A fitted model's guesses for real and hypothetical materials (not first-principles results).

Within ML-HSE06+SOC, the interface of Al0.25Ga0.75As0.8125P0.1875 with Al0.75Ga0.25As, (110) orientation, at the in-plane lattice constant of GaAs (remark: this method failed a lab check) is found to have an Ev(Al0.25Ga0.75As0.8125P0.1875) - Ev(Al0.75Ga0.25As) of 0.23 eV.